NpClO5 [Pna21] has a room-temperature ML-estimated formation enthalpy per atom of -1.59 eV/atom.
FePaO4 has a room-temperature ML-estimated formation enthalpy per atom of -2.90 eV/atom.